Surrogate-model predictions

Within ML-predicted HSE06, the nearest-neighbour configuration of a single N atom replacing O and Ba occupying one Zn site in wurtzite ZnO (P63mc) is found to have a pair binding energy (Ba_Zn(0) + N_O(+3) → Ba_Zn–N_O(+3)) of 0.63 eV.
A nearest-neighbor pair of a Na interstitial and Mg substituting for Zr in monoclinic ZrO2 was studied in ML-HSE06, where its charge-conserving binding energy for Mg_Zr(0) + Na_i(+1) → Mg_Zr–Na_i(+1) equals 0.53 eV.
Vanadium substituting for Si paired with a Cu interstitial defect in 4H-SiC (P6_3mc, hexagonal) was studied in surrogate HSE, where its binding energy Eb (vanadium_Si^× + Cu_i^• → (vanadium_Si–Cu_i)^•, energy released on pairing) equals 0.72 eV.
Within estimated HSE06, the V_Hf defect next to one N atom in an interstitial position in monoclinic HfO2 is found to have a binding energy in the neutral charge state of 4.99 eV.
An extra, interstitial F atom beside Ba substituting for Ca in CaF2 (Fm-3m) was studied in surrogate HSE06 (remark: shallow levels aren't counted), where its location of ε(+1/0) above the valence band edge equals 1.22 eV.
Hf(Zn) diffusing via V(Zn) carrying total charge -2 in ZnTe (zinc-blende) was studied in ML-HSE06, where its kinetic barrier to long-range diffusion equals 1.62 eV.
Within ML-predicted r2SCAN, the +1 state of Co interstitial in rhombohedral LaAlO3 is found to have a long-range migration barrier of 2.16 eV.
The first-neighbour pair formed by interstitial H and Fe occupying one Al site in wurtzite AlN (P63mc) was studied in surrogate HSE06 (remark: shallow levels aren't counted), where its ε(0/-1) measured down from the conduction band edge equals 1.43 eV.
The Cu_Si-N_O pair in hafnon (HfSiO4) was studied in ML-estimated HSE06, where its binding energy (positive if they attract) (Cu_Si(0) + N_O(+2) → Cu_Si–N_O(+2)) equals 4.2 eV.
Within ML-HSE06, one W atom in place of a host Ga atom paired with Ba on the Ga sublattice at nearest-neighbour distance in beta-Ga2O3 is found to have a binding energy with pair and constituents neutral of 2.81 eV.
The interstitial Ag atom, q = 0 in C (Fd-3m) (diamond-cubic) was studied in ML-HSE06, where its migration barrier equals 0.69 eV.
Within estimated HSE06, arsenic on the oxygen site next to silicon at an oxygen site in α-Al2O3 is found to have a binding energy for As_O(+2) + Si_O(+6) → As_O–Si_O(+8) of -1.6 eV.
A K atom occupying a Si site paired with interstitial Cu in alpha-quartz SiO2 (P3221) was studied in ML-HSE06, where its stabilization energy of the pair in K_Si(-2) + Cu_i(+1) → K_Si–Cu_i(-1) equals 3.48 eV.
Within estimated HSE06, one Li atom in place of a host Ga atom paired with the Mn interstitial at nearest-neighbour distance in zinc-blende GaAs (remark: shallow levels aren't counted) is found to have a E(+1/0) − E_VBM of 0.06 eV.
A sulfur atom occupying a nitrogen lattice site adjacent to a vanadium interstitial in gallium nitride was studied in ML-predicted HSE06 hybrid DFT, where its complex binding energy (S_N (q = +1) + vanadiumᵢ (q = +3) → (S_N–vanadiumᵢ) (q = +4), energy released on pairing) equals -1.6 eV.
As occupying one Si site immediately neighbouring interstitial Ni in zinc-blende SiGe (an ordered alloy) was studied in ML-predicted HSE06 (remark: shallow levels aren't counted), where its E(+1/0) − E_VBM equals 1.02 eV.
P on O's site next to Y on In's site in cubic In2O3 was studied in ML-predicted HSE06 (remark: shallow levels aren't counted), where its transition level below conduction band (+3/+1) equals 0.82 eV.
The Be_Si-Sn_Si pair in c-Si was studied in surrogate HSE06 (remark: shallow levels aren't counted), where its ε(-1/-2) − E_V equals 0.4 eV.
A single Al atom replacing Ti with an extra F atom between lattice sites as its nearest neighbour in rutile (TiO2) was studied in surrogate HSE06 (remark: shallow levels aren't counted), where its ε(0/-2) − E_V equals 0.86 eV.
Within estimated r2SCAN, the Cr interstitial carrying total charge +1 in ZnSe (F-43m) (zinc-blende) is found to have a long-range migration barrier of 0.48 eV.
Within ML-estimated HSE06, the nearest-neighbour configuration of a vacant In site and Nb on the In sublattice in CuAu-I ordered InGaAs2 (P-4m2) (an ordered alloy) (remark: shallow levels aren't counted) is found to have a +1/0 thermodynamic level (from VBM) of 0 eV.
I on P's site next to Se on P's site in zinc-blende InP was studied in surrogate HSE06 (remark: shallow levels aren't counted), where its (+3/+1) level measured from the valence band maximum equals 0.96 eV.
Within ML-predicted HSE06, a complex of substitutional gallium on the oxygen sublattice and lithium replacing a germanium atom in rutile GeO2 is found to have a pair binding energy (Ga_O(+5) + Li_Ge(-1) → Ga_O–Li_Ge(+4)) of 6.1 eV.
Within surrogate HSE06, B at a site normally held by Mo in the first coordination shell of P occupying one Mo site in bulk 2H-MoS2 is found to have an energy lowering upon pairing, B_Mo(-1) + P_Mo(0) → B_Mo–P_Mo(-1) of 0.43 eV.